Output of a DFT surrogate for possibly hypothetical materials (not simulated directly).

| compound | space group | system | method | result |
|---|---|---|---|---|
| (013)-oriented Ba1 Ca1 In4 Rh2 surface | Amm2 | - | an ML model of the study of adsorption in HSE06 (starting from r2SCAN+rVV10's structures) | oxygen adsorption energy calculated with the HSE06 hybrid functional -0.50 eV |
| (001)-oriented N8 Sc2 Ti1 Zr5 surface | P4/mmm | - | ML-RPBE | carbon adsorption energy calculated with the RPBE functional 3.35 eV |
| (201)-oriented Ir14 Si1 V1 surface | Cmmm | - | ML-RPBE | carbon adsorption energy calculated with the RPBE functional 1.40 eV |
| (101)-oriented Fe1 O13 Rb1 Sr3 Ta3 surface | P2$_1$ | - | an ML model of the study of adsorption in HSE06+D4 (starting from r2SCAN's structures) | energy of adsorption of OH from the D4-corrected HSE06 hybrid functional 0.70 eV |
| (021)-oriented Ge1 Li1 S2 surface | P$\bar{1}$ | - | ML-RPBE | hydrogen adsorption energy calculated with the RPBE functional 0.80 eV |
| (111)-oriented Au1 Pd3 surface | Pm$\bar{3}$m | - | ML-RPBE | COOH adsorption energy (RPBE) -0.46 eV |
| (10$\bar{2}$)-oriented Nb1 Np1 O4 surface | C2/c | - | ML-RPBE | hydrogen adsorption energy calculated with the RPBE functional 0.21 eV |
| KMnNb5SnSe10 | P4mm | (110) surface | ML-RPBE | OH adsorption energy (RPBE) -0.97 eV |
| (001)-oriented Cd1 Ge3 La2 surface | Fmmm | - | ML-RPBE | COOH adsorption energy (RPBE) -0.96 eV |
| (11$\bar{2}$1)-oriented Fe3 Mo3 P2 Ru1 surface | P$\bar{6}$2m | - | ML-DFT (r2SCAN) | r2SCAN E$_{ad}$(NH$_3$) -1.26 eV |
| (31$\bar{2}$)-oriented B4 Fe5 surface | C2/m | - | an ML model of the study of adsorption in HSE06 (starting from r2SCAN's structures) | oxygen adsorption energy calculated with the HSE06 hybrid functional -0.70 eV |
| (010)-oriented Au4 Ge3 Zr5 surface | Pc | - | ML-DFT (r2SCAN) | hydrogen adsorption energy calculated with the r²SCAN functional -0.69 eV |
| Fe13Cu2Hf4 | R-3m | (0001) surface | ML-RPBE | CH$_3$ adsorption energy (RPBE) 0.36 eV |
| (001)-oriented Ga1 Pt1 Sr2 surface | P2$_1$/m | - | ML-DFT (r2SCAN) | oxygen adsorption energy calculated with the r²SCAN functional -1.50 eV |
| (011)-oriented Li2 Te4 Tl2 Zr1 surface | C222 | - | an ML model of the study of adsorption in HSE06 (starting from r2SCAN+rVV10's structures) | oxygen adsorption energy calculated with the HSE06 hybrid functional 0.65 eV |
| (111)-oriented B8 Co8 Sn3 Zr7 surface | P2/m | - | ML-RPBE | oxygen adsorption energy calculated with the RPBE functional -1.72 eV |